{"compound": "Ni2Ge2Ir2Pt2Rh3", "space_group": "Amm2, #38", "system": "(102)-oriented surface", "method": "ML-DFT-PBEsol", "workfunction [eV]": 5.05}